Estimates from a network trained on simulations for known or invented materials (not calculations):

We ran ML-r2SCAN+rVV10 on the BiAs$_{3}$S$_{6}$ (001) surface [P2$_{1}$/m, no. 11] and found that its ionization potential is 5.73 eV.

We ran ML-r2SCAN+rVV10 on the MgHgCa$_{2}$Se$_{4}$ (102) surface [I$\bar{4}$2m, no. 121] and found that its ionization potential is 5.60 eV.

We ran ML-DFT-PBEsol on the CdCr$_{2}$O$_{4}$ (11$\bar{2}$0) surface [R3m, no. 160] and found that its ionization potential is 4.53 eV.

When the B$_{2}$TiO$_{5}$ (001) surface [Pnma, no. 62] is calculated with ML-DFT-r2SCAN, the ionization potential is 8.06 eV.

When the Fe$_{2}$CrO$_{4}$ (111) surface [P4$_{1}$, no. 76] is calculated with ML-DFT-r2SCAN, the ionization potential is 4.34 eV.

We ran ML-DFT-r2SCAN on the RaBiO$_{2}$Br (011) surface [Cmcm, no. 63] and found that its ionization potential is 5.09 eV.

When the ordered Nd$_{2}$Te$_{0.5}$Se$_{2.5}$ (001) surface [P2$_{1}$/m, no. 11] is calculated with ML-DFT-r2SCAN (remark: 4f levels left out), the ionization potential is 5.78 eV.

When a (010) slab of mullite-type Al$_{5}$O$_{6}$(BO$_{3}$) is calculated with ML-DFT-r2SCAN, the ionization potential is 7.41 eV.

When the Ge$_{2}$(CN$_{2}$)N$_{2}$ (100) surface [Pba2, no. 32] is calculated with ML-r2SCAN+rVV10, the ionization potential is 6.58 eV.

When the Al$_{2}$TeS$_{2}$ (010) surface [Cc, no. 9] is calculated with ML-DFT-r2SCAN, the ionization potential is 5.89 eV.

We ran ML-DFT-r2SCAN on the CsCaSb (001) surface [P4/nmm, no. 129] and found that its ionization potential is 2.41 eV.

We ran ML-r2SCAN+rVV10 on the BeSnAs$_{2}$ (011) surface [P2$_{1}$, no. 4] and found that its ionization potential is 5.08 eV.

We ran ML-DFT-r2SCAN on the (110) surface of BaY2O4 [Pnma] and found that its ionization potential is 4.23 eV.

We ran ML-DFT-r2SCAN on the Ba$_{3}$Mg$_{6}$Sn$_{2}$Si$_{3}$ (11$\bar{2}$0) surface [P6$_{3}$/m, no. 176] and found that its ionization potential is 2.25 eV.

We ran ML-DFT-r2SCAN on the (11-20) surface of NaCu3AlSbO6 [P312] and found that its ionization potential is 4.78 eV.

When the Ca$_{3}$Ga$_{2}$O$_{6}$ (001) surface [I4/mmm, no. 139] is calculated with ML-r2SCAN+rVV10, the ionization potential is 4.83 eV.

We ran ML-DFT-r2SCAN on the TlThF$_{7}$ (210) surface [P2$_{1}$2$_{1}$2$_{1}$, no. 19] and found that its ionization potential is 9.30 eV.

We ran ML-DFT-r2SCAN on the InB$_{26}$P$_{27}$ (110) surface [F$\bar{4}$3m, no. 216] and found that its ionization potential is 5.56 eV.

We ran ML-r2SCAN+rVV10 on the WMo$_{3}$Te$_{6}$Se$_{2}$ (01$\bar{1}$2) surface [P3m1, no. 156] and found that its ionization potential is 4.86 eV.

When the BF$_{3}$ (001) surface [C2/m, no. 12] is calculated with ML-DFT-r2SCAN, the ionization potential is 10.27 eV.

We ran ML-DFT-r2SCAN on the Cs$_{2}$RbYH$_{6}$ (101) surface [P4/mmm, no. 123] and found that its ionization potential is 3.92 eV.

We ran ML-r2SCAN+rVV10 on the Mg$_{2}$Tl$_{4}$CdS$_{9}$ (012) surface [P1, no. 1] and found that its ionization potential is 6.08 eV.

When the SeO$_{3}$ (21$\bar{3}$1) surface [R$\bar{3}$c, no. 167] is calculated with ML-DFT-r2SCAN, the ionization potential is 8.03 eV.

When the C$_{11}$H$_{16}$N$_{4}$O (011) surface [P$\bar{1}$, no. 2] is calculated with ML-r2SCAN+rVV10, the ionization potential is 5.26 eV.

We ran ML-DFT-r2SCAN on the Ca$_{2}$Zr$_{3}$V$_{3}$F$_{12}$ (131) surface [Cmmm, no. 65] and found that its ionization potential is 3.22 eV.

When the (102) surface of Ag3PS4 [I-42m] is calculated with ML-r2SCAN+rVV10, the ionization potential is 5.74 eV.

We ran ML-DFT-r2SCAN on the (11-20) surface of Mg2Cd2OS3 [R3m] and found that its ionization potential is 6.09 eV.

When the Na$_{5}$TiAs$_{3}$ (111) surface [C2/c, no. 15] is calculated with ML-DFT-r2SCAN, the ionization potential is 3.03 eV.

When the CsRbNaTlF$_{6}$ (111) surface [F$\bar{4}$3m, no. 216] is calculated with ML-r2SCAN+U, the ionization potential is 6.68 eV.

We ran ML-DFT-r2SCAN on the (100) surface of Cu3VTe4 [P-43m] and found that its ionization potential is 4.39 eV.

We ran ML-r2SCAN+rVV10 on the Ba$_{6}$Sb$_{2}$Te$_{3}$ (11$\bar{2}$0) surface [R$\bar{3}$c, no. 167] and found that its ionization potential is 3.35 eV.

When the (01-12) surface of VF3 [R-3c] is calculated with ML-r2SCAN+U, the ionization potential is 6.91 eV.